Estimated by a model fitted to DFT

compound  symmetry  case  theory  result
AlAs  F-43m  Mo migration by the interstitial mechanism, zinc-blende, charge 0  estimated r2SCAN  migration barrier 1.46 eV
C-type yttrium sesquioxide  -  I_O–Y_i pair  ML-HSE06  binding energy E_b (I_O^-1 + Y_i^0 → (I_O-Y_i)^-1, positive if bound) 0.7 eV